Throughout this document, values are a machine-learned model's estimates of what the named functional would produce, not calculations or measurements. Some random noise has been added.

The short answer is that the ML-estimated r2SCAN energy of segregation (dopant at the optimal interface site minus dopant in the semiconductor) for an interstitial Cl atom located at the Si(001)/Nb4N5 boundary (remark: an idealized interface) is -3.76 eV.
For Mg occupying one Si site at the amorphous Y0.6B0.4O1.5/Si(001) interface (remark: an idealized interface; a learned potential made the glass), ML-estimated r2SCAN gives the segregation energy per dopant atom as about -1.3 eV.
Estimated segregation energy for the As_Si substitutional defect located at the Si(111)/TiGe2 (C54) boundary (remark: an idealized interface) (ML-estimated r2SCAN): -0.6 eV.
The ML-estimated r2SCAN data give the segregation energy per dopant atom for the Ge-on-Si substitution at the interface of Pt3Pb on Si(001) (remark: an idealized interface) as about -0.1 eV.
According to ML-estimated r2SCAN, the segregation energy per atom (most stable interface position minus a position inside the semiconductor) for an interstitial B atom at the boundary between Ge(111) and a film of Sn (white tin) (remark: an idealized interface) equals about -2.3 eV.
In the ML-estimated r2SCAN description of the Ge-on-Si substitution at the boundary between Si(111) and a film of Hf5Ge3 (Mn5Si3 type) (remark: an idealized interface), the minimum segregation energy (interface minus semiconductor interior, at the most favourable site) is 0.0 eV.
In the ML-estimated r2SCAN description of the Mo3Si/Ge(110) heterointerface hosting one Be atom in place of a host Ge atom (remark: an idealized interface), the segregation energy (dopant energy at the best interface site minus that inside the semiconductor) is -0.9 eV.
Next is the S interstitial at the interface of Si(001) with an overlayer of ScGe (remark: an idealized interface), where ML-estimated r2SCAN puts the best-site segregation energy at -2.58 eV.
For the energy of segregation (dopant at the optimal interface site minus dopant in the semiconductor) of one Sb atom in place of a host Si atom at the interface between Ag and Si(110) (remark: an idealized interface), ML-estimated r2SCAN yields about -1.1 eV.
The entry for the Yb/Si(111) heterointerface hosting interstitial Mo (remark: an idealized interface) records the ML-estimated r2SCAN segregation energy (minimum dopant energy over interface sites minus its energy within the semiconductor) as -1.81 eV.
Estimated interface segregation energy for the Se_Ge substitutional defect located at the Ge(001)/ErSi boundary (remark: an idealized interface) (ML-estimated r2SCAN): about -3.0 eV.
As for Pd at an interstitial site at the buried interface of PdSi (MnP type)-covered SiGe(110) (remark: an idealized interface), the segregation energy with ML-estimated r2SCAN comes out at -1.45 eV.
The segregation energy (final minus initial energy as the dopant leaves the semiconductor interior for the best interface site) that ML-estimated r2SCAN assigns to substitutional B where Sc3Si5 meets SiGe(001) (remark: an idealized interface) is -1.61 eV.
For reference, the ML-estimated r2SCAN segregation energy (best interface site versus semiconductor bulk, negative values favour pile-up) for one Se atom in place of a host Si atom at the interface of Nb3Sn on Si(110) (remark: an idealized interface) is -1.63 eV.
When O at an interstitial site at the interface between EuSi2 and Si(001) (remark: an idealized interface) is treated with ML-estimated r2SCAN, the interfacial segregation energy is -1.8 eV.
If you need the dopant segregation energy for Sn substituting for Si sitting between the Sr5Si3 film and the SiGe(001) surface (remark: an idealized interface), ML-estimated r2SCAN gives -0.7 eV.
For Ga on a host lattice site placed at the HfSi (FeB type)-on-Ge(110) interface (remark: an idealized interface), the solute segregation energy (energy with the dopant at its preferred interface site less that with it in the semiconductor) expected from ML-estimated r2SCAN is -0.74 eV.
